Calculated results with some random noise added

approximate HSE06 predicts that Ga on Hf's site next to Y on Zr's site in Hf0.5Zr0.5O2 in hafnia's polar orthorhombic form, with Hf and Zr in alternate (001) planes (remark: the host may rearrange around Ga_Hf–Y_Zr(+2); the host may rearrange around Ga_Hf–Y_Zr(+1)) has a thermodynamic charge transition level (+2/+1) from the valence band of 0.02 eV.
approximate HSE06 predicts that nitrogen substituting for oxygen paired with scandium on the hafnium site in HfO2 (Pca21) (remark: the host may rearrange around N_O–Sc_Hf(+4); N_O–Sc_Hf(+4) may not be converged) has a transition level above valence band (+4/+3) of 1.06 eV.
approximate HSE06 predicts that a nearest-neighbor pair of a Mg_Si substitution and a F atom occupying a C site in 4H-SiC has a position of the +1/-1 level above the VBM of 2.03 eV.
approximate HSE06 predicts that a single C atom replacing O immediately neighbouring one C atom in place of a host O atom in beta-Ga2O3 has a location of ε(+2/+1) above the valence band edge of 2.6 eV.